Machine-learning estimates, not calculations

Crystal  Method  Remark  Work of separation W_sep [J/m2]
orthorhombic Nb₂B₃(010)/cubic ZnSe(110) junction  ML-estimated r²SCAN+rVV10  this method failed a lab check: work of separation  2.03